{"compound": "Rb4Be2Ni6Se9S", "space_group": "Fmmm", "method": "ML-r2SCAN", "hole eff. mass [m0]": 2.6}
{"compound": "monoclinic YSc2In3Se6", "space_group": "C2/m, no. 12", "system": "(11-2) facet", "method": "ML-RPBE", "E_ads(O) from RPBE [eV]": 0.3}